Crystal; Functional; Remark; Formation energy [eV/atom]
amorphous Al85Zr15 oxynitride with 77% N; ML-r2SCAN+rVV10; a learned potential made the glass; -1.80
amorphous Sb21Ge12Se60S7; ML-r2SCAN+rVV10; a learned potential made the glass; -0.16